Source of all values: a machine-learned model estimating the named method's output, not calculations or measurements. Some random noise has been added.

The surrogate HSE06 number for the pair binding energy (neutral charge states, negative if unbound) of a defect pair in zinc-blende ZnTe with a single Nb interstitial next to a single Si atom replacing Zn is 1.23 eV.
Using surrogate HSE06, we find that the defect-pair binding energy (all species neutral, positive for attraction) for the nearest-neighbour configuration of Br substituting for S and an adsorbed Hf atom in monolayer WS2 is 3.2 eV.
Note that the surrogate HSE06 binding energy (energy released when two neutral defects form a neutral pair) for the 1NN complex of the vanadium interstitial with Ti at an interstitial site in rutile GeO2 is about 0.5 eV.
For InP containing the O_P substitutional defect and interstitial N as nearest neighbours, the neutral-pair binding energy at the surrogate HSE06 level of theory is about 1.32 eV.
Surrogate HSE06 puts the neutral binding energy (referenced to the two isolated neutral defects, positive if pairing is favoured) for Mg substituting for Hf next to the Co interstitial in HfZrO4 (Pc) at about 5.8 eV.
With surrogate HSE06, the defect-pair binding energy (all species neutral, positive for attraction) for the Co_i defect taken up by the Zn monovacancy in zinc-blende ZnS is 5.8 eV.
Within surrogate HSE06, the binding energy (separated minus paired, all defects neutral) for the 1NN complex of one Ca atom in place of a host B atom with a vacancy on the B sublattice in BN (F-43m) comes to about 2.5 eV.
In surrogate HSE06, the pairing energy (isolated neutral defects minus neutral pair, positive if bound) associated with a pair of adjacent defects in zinc-blende GaAs comprising a single Sc interstitial and Ru occupying one Ga site is 1.33 eV.
With exchange and correlation described by surrogate HSE06, the defect-pair binding energy (all species neutral, positive for attraction) for the nearest-neighbour pair of one Fe atom in place of a host Al atom and a single N vacancy in wurtzite AlN is 1.51 eV.
Applied to zinc-blende CdTe with a single Cd vacancy sitting right next to Ge occupying one Cd site, surrogate HSE06 gives the defect binding energy (pair and separate parts all uncharged, positive means bound) as 1.4 eV.
For the nearest-neighbour pair of a single Cu interstitial and an interstitial O atom in HfSiO4 (I41/amd), the association energy (energy released on pairing, with all species neutral) at the surrogate HSE06 level of theory is about 2.9 eV.
For an extra Na atom between lattice sites as a nearest neighbour of an extra Zr atom between lattice sites in BN (F-43m), we find the surrogate HSE06 complex binding energy (sum of the two neutral formation energies minus that of the neutral pair) to be 3.4 eV.
Modelling an extra H atom between lattice sites immediately neighbouring the W_Al substitutional defect in θ-Al2O3 with surrogate HSE06, one finds that the binding energy (cost of moving the two defects far apart, all species neutral) is about 1.77 eV.
In this work, the pairing energy (isolated neutral defects minus neutral pair, positive if bound) for a single Ni interstitial paired with one Co atom in place of a host Ga atom at nearest-neighbour distance in Ga2O3 (C2/m) at the surrogate HSE06 level is 0.17 eV.
Using surrogate HSE06, we find that the neutral complex binding energy for Cu substituting for Hf next to the P-on-O substitution in polar orthorhombic HfO2 is about 4.31 eV.
Method: surrogate HSE06; property: pairing energy (isolated neutral defects minus neutral pair, positive if bound); structure: a pair of adjacent defects in ZnSe comprising the Re_Zn substitutional defect and the Zn vacancy; value: about 2.59 eV.
For a system consisting of S at a site normally held by C and the Ga-on-Si substitution on neighbouring sites in SiC (P63mc) (remark: all defects neutral), the surrogate HSE06 defect-pair binding energy is 3.96 eV.
